Machine-learning estimates, not calculations

Crystal  Space group  System  Method  Result
h-BN  P63/mmc  Be_B substitution next to Ge on the B site  ML-estimated HSE06  charge-neutral pair binding energy 3.82 eV
α-Al2O3  -  La occupying one Al site and substitutional Re on the Al site side by side  surrogate HSE06  binding energy when E_F lies at the conduction band's bottom 0.61 eV
low quartz (SiO2)  -  Al_Si-Sr_Si pair  ML-estimated HSE06  binding energy with the Fermi level at mid-gap -0.9 eV
InGaZnO4  P2/m  Li at a site normally held by In directly beside substitutional Sc on the Ga site, an ordered alloy  ML-HSE06  complex binding energy with E_F at the valence band's top 0.16 eV
polar orthorhombic HfO2  -  single La atom replacing Hf immediately neighbouring the Nb_Hf substitutional defect  ML-HSE06  binding energy when E_F lies at the host's own trapped hole's level 0 eV
zinc-blende ZnSe  F-43m  C on Zn's site next to Cd on Zn's site  ML-estimated HSE06  E_B (neutral) 0.4 eV
cubic In2O3  -  first-neighbour pair formed by Nb substituting for In and an interstitial N atom  estimated HSE06  binding energy, neutral complex from neutral partners 2.04 eV
β-Ga2O3  C2/m  complex of Cl on the O site and La at a Ga site  ML-estimated HSE06  binding energy (Fermi level at the conduction band's bottom) 0 eV